Estimates, from a fitted model

Columns: ML-estimated second-order elastic constant C11 [GPa]; ML-estimated melting point T_m [K]; ML-estimated formation energy [eV/atom]
ClNbTi is 161 1589 -0.93
Cr0.29W0.71 is 495 2861 0.05
tetragonal O5ReSm2 [P4/n, no. 85] is 259 2216 -3.07
NaMn0.9Mg0.1Cl3 is 43.5 779 -1.83
AsRh2 is 336 1699 -0.47
cubic Ba0.97Sr0.03SnO0.08F4 [Fm-3m, no. 225] is 84 887 -3.23
B2BaPd2 is 167 1624 -0.41
B4C0.96N0.04 is 515 2657 -0.13